# Neural-network predictions for materials that may not exist (not calculations)

[ML-r²SCAN] SrCu₄Ge₂Pt₂ (P4/nmm): isochoric specific heat at 298 K = 0.245 J/(g K)
[ML-r²SCAN+rVV10] SnNa₂SrSe₂S₂ (C2), 300 K: median lifetime (heat carriers) = 3.87 ps
[ML-r²SCAN+rVV10 shifted to the HSE06 gap] C₂₀H₈Br₂O₂ (P2₁/c): efficiency of an ideal solar cell 0.5 μm thick by direct absorption = 16.7 %
[ML-r²SCAN] Mn20Cr2Co15Ru3 (Pmm2): spin polarisation at Fermi level = 59 %
[ML-r²SCAN+U] MoZnO₃ (P1̄): predicted least direct gap slope with log volume = 1.47 eV
[ML-r²SCAN] Ga₄Au₃La (P4/mmm): elastic constant (C44) = 30.8 GPa
[ML-r²SCAN] TiCu₂CaSi (Imm2): elastic constant (C44) = 43.3 GPa
[ML-r²SCAN] SnCo₂Sc₅ (I4/mcm): reflectance (550 nm) = 51.9 %
[ML-r²SCAN] CaPb(AsO4)2 (C2/c): electron polaron mass = 0.75 m_e
[ML-r²SCAN] In₂Mg₂SrCa (P3̄m1): highest plasma frequency = 4.06 eV
[ML-r²SCAN] BaZnGe (Pnma): states at the Fermi level = 0.191 per eV per atom
[ML-r²SCAN] GaAl₂BiO₆ (C2/c): density = 5.66 g/cm³
[ML-r²SCAN] AlNaRb₂F₆ (R3̄m), 300 K: isochoric heat capacity = 2.42 MJ/(m³ K)
[ML-r²SCAN] WNbSr₂O₆ (P2₁/c): density = 7.00 g/cm³
[ML-r²SCAN+rVV10] Se-La-Ge glass (31 at.% La and 18 at.% Ge, balance Se) (remark: a learned potential made the glass): mean bond length = 2.719 Å
[ML-r²SCAN] AlGdNa₂C₄O₁₂ (P2/m): Debye temperature = 484 K